Estimated by a model fitted to DFT

{"compound": "iridium(001) deposited on tantalum disilicide (0001) (C40 type)", "method": "ML-estimated r2SCAN+rVV10", "remark": "this method has passed no lab check, and failed one on pairs that react", "W_sep [J m⁻²]": 5.74}
{"compound": "film of iridium(100) on TaRu(110)", "method": "ML-estimated r2SCAN+rVV10", "W_sep [J m⁻²]": 7.07}
{"compound": "Fd-3m TiW(110) [bcc (110)] on Pm-3m MgAg(100)", "method": "ML-estimated r2SCAN+rVV10", "W_sep [J m⁻²]": 2.7}
{"compound": "film of scandium antimonide (100) on tetragonal barium titanate (100)", "method": "ML-estimated r2SCAN+rVV10", "remark": "this method failed a lab check: work of separation", "W_sep [J m⁻²]": 1.58}